Machine-learning estimates, not calculations

crystal, method, remark, work of separation [J/m²]
Zr(0001) on SrSnO3(001) (orthorhombic perovskite structure), ML-r2SCAN+rVV10, this method failed a lab check: a work of adhesion's change between two substrates, 4.63
LaZn5 (11-21) on a CaTi2O4 (001) substrate, ML-r2SCAN+rVV10, -, 1.6
LaMg2 (110) on a V (110) substrate, ML-r2SCAN+rVV10, -, 2.63
HfGeO4 (001) on a Ca4Sb2O (001) substrate, ML-r2SCAN+rVV10, -, 0.68
Pt3Sn (111)/rock salt-structured HfC (110) interface, ML-r2SCAN+rVV10, "this method has passed no lab check, and failed one on pairs that react", 4.09
Ni3P (100) on a Nb3Ge (110) substrate, ML-r2SCAN+rVV10, -, 4.7
P6222 NbSi2(10-11) on Fm-3m Au(111), ML-r2SCAN+rVV10, -, 2.74
Pnma Sb2Se3(100) on I41/a SrWO4(001), ML-r2SCAN+rVV10, -, 0.27
Pt3Sn (111)/rock salt-structured HfN (001) interface, ML-r2SCAN+rVV10, "this method has passed no lab check, and failed one on pairs that react", 3.41
Sn (100) on a Pd2Si (11-21) substrate, ML-r2SCAN+rVV10, -, 1.67
CuS (0001) on a MgCl2 (0001) substrate, ML-r2SCAN+rVV10, this method failed a lab check: work of separation, 0.4
NiB (111) on a SrAu2O4 (100) substrate, ML-r2SCAN+rVV10, this method failed a lab check: work of separation, 3.15
I4/mcm Ta2Si(101) on Fm-3m PtSn2(111), ML-r2SCAN+rVV10, -, 2.43
PtTe (0001) on a MoSe2 (0001) substrate, ML-r2SCAN+rVV10, this method failed a lab check: work of separation, 0.35
P63/mmc Hf(0001) on I41/amd YPO4(110), ML-r2SCAN+rVV10, this method failed a lab check: work of separation, 1.52
V2C (010) on a Hf (10-10) substrate, ML-r2SCAN+rVV10, -, 4.88
MgAl2Se4 (0001) on a cubic PbTiO3 (100) substrate, ML-r2SCAN+rVV10, -, 0.34
CaHI (001) on an AgCuS (010) substrate, ML-r2SCAN+rVV10, -, 0.29
Pb (001)/B-terminated CuAl2-structured W2B (001) interface, ML-r2SCAN+rVV10, "this method has passed no lab check, and failed one on pairs that react", 1.43
CdP2 (100) on a Cs2SnCl6 (100) substrate, ML-r2SCAN+rVV10, -, 0.23
Sr2NI (10-14) on a SrMg2As2 (10-11) substrate, ML-r2SCAN+rVV10, -, 0.85
Ta2GaC (0001) on a TiTc (110) substrate, ML-r2SCAN+rVV10, -, 5.63
V (100) on a Mg3NF3 (100) substrate, ML-r2SCAN+rVV10, this method failed a lab check: work of separation, 2.61
IrGe (001) on a WSe2 (0001) substrate, ML-r2SCAN+rVV10, this method failed a lab check: work of separation, 0.5